Estimates for ideal, clean interfaces

## Co₂FeAl (100) [Fm3̄m] with a scandium arsenide (100) [Fm3̄m] overlayer
estimated r2SCAN+rVV10 results
work of separation: 3.7 J/m²

## Os(0001) on HfO2(−111) (baddeleyite structure)
estimated r2SCAN+rVV10 results
remark: this method failed a lab check: a work of adhesion's change between two substrates
work of separation: 1.5 J/m²

## lithium chloride (100) [Fm3̄m] with a BST50 (110) [I4mm] [perovskite (100)] overlayer
estimated r2SCAN+rVV10 results
work of separation: 0.5 J/m²

## Fd-3m Y2Ti2O7(100) on R-3c GaF3(01-12)
estimated r2SCAN+rVV10 results
work of separation: 1.4 J/m²

## magnesium fluoride (101) [P4₂/mnm] with a pentamolybdenum trisilicide (101) [I4/mcm] overlayer
estimated r2SCAN+rVV10 results
remark: this method failed a lab check: work of separation
work of separation: 1 J/m²

## Y₃TaO₇ (010) [C222₁] with a zirconium disilicide (001) [Cmcm] overlayer
estimated r2SCAN+rVV10 results
remark: this method failed a lab check: work of separation
work of separation: 1.2 J/m²

## strontium zinc oxide (001) [Pnma] with a potassium arsenide (0001) [P6₃/mmc] overlayer
estimated r2SCAN+rVV10 results
work of separation: 0.5 J/m²

## ThGe (100) [Fm3̄m] with an yttrium disilicide (101) [I4₁/amd] overlayer
estimated r2SCAN+rVV10 results
work of separation: 1.5 J/m²

## platinum(II) sulfide (110) [P4₂/mmc] with a tantalum nitride (112̄0) [P6̄m2] overlayer
estimated r2SCAN+rVV10 results
remark: this method failed a lab check: work of separation
work of separation: 2.7 J/m²

## potassium bismuth sulfide (101̄4) [R3̄m] with a PdCoO₂ (011̄2) [R3̄m] overlayer
estimated r2SCAN+rVV10 results
remark: this method failed a lab check: work of separation
work of separation: 0.8 J/m²

## P4/mmm CuAu(101) on Pnma ZrPtGe(001)
estimated r2SCAN+rVV10 results
work of separation: 2.8 J/m²

## anti-CdI2-type diniobium carbide (0001)–sodium (110) interface
estimated r2SCAN+rVV10 results
remark: this method has passed no lab check, and failed one on pairs that react
work of separation: 1.4 J/m²